Estimated by a model fitted to DFT

AlP(110) (F-43m) covered by BaMoO4(001) (I41/a)
functional: surrogate r²SCAN+rVV10
work of separation W_sep: 0.88 J m-2

Fm-3m NbC(100) on P63/mmc Ta3AlC2(0001)
functional: surrogate r²SCAN+rVV10
work of separation W_sep: 4.1 J m-2